Estimates, from a fitted model

For each compound: ML-estimated energy gap [electron volts]; ML-estimated highest phonon frequency [cm^-1]
V1.95Yb0.05O5 | 2.14, 1026
Yb3SeBr13 | 2.40, 250
LaAg3SCl3Br | 2.53, 308
Ca3P3BrO10 | 6.88, 1137
BaAg4Sb3SeF19 | 3.57, 572
Ga1.99Zr0.01O3 | 4.99, 766
AgCdSe4As | 1.50, 271
ZrCu3Se4 | 1.57, 261
Al0.95Tm0.05O | 4.00, 771
BiSBr0.61Cl0.39 | 1.86, 309
DyBrTe | 2.04, 182
La(InO2)3 (C2/c) | 3.18, 643
K3NaSn3O8 | 3.89, 682
Ho0.3Y0.7Ni0.92Sb | 0.14, 210
Ca3Cl3BiO3 (C2/m, No. 12) | 3.72, 592
Sr2La2SmGaSe8 | 2.11, 250